Note: every value here is a machine-learned estimate of the named method's result; none was calculated or measured. Some random noise has been added.

Q: What is the estimated r2SCAN segregation energy (best interface site versus semiconductor bulk, negative values favour pile-up) for C on the Ge sublattice placed at the ScPd3 (relaxed from COD 1523568)-on-Ge(111) interface (remark: an idealized interface)? A: -0.4 eV.
[estimated r2SCAN] The interface segregation energy (lowest-energy interface site minus semiconductor bulk site) for the Ca/Si(110) interface with B substituting for Si (remark: an idealized interface) is -0.5 eV.
If estimated HSE06 is used for a defect pair in Ge with Cd substituting for Ge next to substitutional Ta on the Ge site, the resulting neutral-state binding energy is about 1.1 eV.
According to estimated HSE06, the pair binding energy for the first-neighbour pair formed by a single Cr atom replacing La and interstitial Ru in hexagonal La2O3 (remark: all defects neutral) equals 2.4 eV.
Based on estimated r2SCAN, the work of separation after relaxation for Ru(0001) on CrB-type TaB(111) with B impurities at 9.8e14 cm⁻² where the two meet (remark: not checked against measurements) is estimated at 4.2 J/m2.
Based on estimated HSE06, the pair binding energy (energy of the isolated neutral defects minus that of the neutral pair) for an extra Ru atom between lattice sites in the first coordination shell of Fe at an interstitial site in zinc-blende GaSb is estimated at about 2.1 eV.
For interstitial Zn placed at the CuAl-on-Si(001) interface (remark: an idealized interface), the solute segregation energy (energy with the dopant at its preferred interface site less that with it in the semiconductor) expected from estimated r2SCAN is -1.90 eV.
As for the 1NN complex of O at an interstitial site with the P_O substitutional defect in GeO2 (P3121) (remark: all defects neutral), the binding energy with estimated HSE06 comes out at 2.44 eV.
Modelling a pair of adjacent defects in polar orthorhombic HfO2 comprising one Be atom in place of a host Hf atom and the P_O substitutional defect with estimated HSE06, one finds that the binding energy (energy released when two neutral defects form a neutral pair) is 4.24 eV.
Estimated r2SCAN puts the segregation energy (best interface site versus semiconductor bulk, negative values favour pile-up) for one P atom in place of a host Ge atom where WGe2 meets Ge(111) (remark: an idealized interface) at about -1.1 eV.
For Cr3Ga on Si(111) with one N atom in place of a host Si atom at the interface (remark: an idealized interface), estimated r2SCAN gives the segregation energy (final minus initial energy as the dopant leaves the semiconductor interior for the best interface site) as about -2.1 eV.
For an interface between Be5Au and Si(001) containing the F_i defect (remark: an idealized interface), the segregation energy per atom (most stable interface position minus a position inside the semiconductor) expected from estimated r2SCAN is -2.0 eV.
The estimated r2SCAN+rVV10 result for the relaxed separation energy per unit area of the W(110)/B-ended aluminium diboride-type ScB2(11-21) stack with N at 1/4 monolayer coverage between the layers (remark: this method has passed no lab check, and failed one on pairs that react) is 4.0 J/m2.
Estimated relaxed work of separation for an interface holding 1.1e15 atoms/cm² of Mg between Pb(111) and molybdenum disilicide-type MoSi2(001) (remark: not checked against measurements) (estimated r2SCAN): about 1.2 J/m2.
Estimated HSE06 attachment energy (one extra neutral interstitial joining a neutral cluster, positive if bound) for one Mo atom in an interstitial position bound to the dopant-decorated vacancy As3V in germanium: 2.5 eV.
